ML-r2SCAN predicts that Ru₂ZrGe in Fm-3m has a shear-wave speed c_s of 3.28 km/s.
ML-r2SCAN with spin–orbit coupling predicts that SbP₅S₁₄ in Pnma has a magnitude of the valence-band spin splitting of 0.00 meV.
ML-r2SCAN with spin–orbit coupling gives Ra₄ZrO₆ in R-3c a magnitude of the valence-band spin splitting of 0.00 meV.
ML-r2SCAN+rVV10 predicts that ZnI₂ in P3m1 has a predicted volume deformation potential of the minimum direct band gap of 0.72 eV.